La2Ir2Ge (11-1) surface (C2/c, No. 15) | ML-r2SCAN | WF: 2.9 eV
Sc3Ni2In4 (130) surface (Cmcm, No. 63) | ML-r2SCAN | WF: 4.0 eV
RuMnZn2 (102) surface (P4/mmm, No. 123) | ML-r2SCAN | WF: 4.6 eV
Ta2Rh5 (171) surface (Cmmm, No. 65) | ML-r2SCAN | WF: 4.8 eV
ScNi2Ge2 (100) surface (Amm2, No. 38) | ML-r2SCAN | WF: 4.3 eV
Ti4RhN2 (001) surface (I4/mmm, No. 139) | ML-r2SCAN | WF: 3.0 eV
Ta3P (110) surface (Fm-3m, No. 225) | ML-r2SCAN | WF: 4.1 eV
MnCoAl2 (110) surface (P4/mmm, No. 123) | ML-r2SCAN | WF: 4.6 eV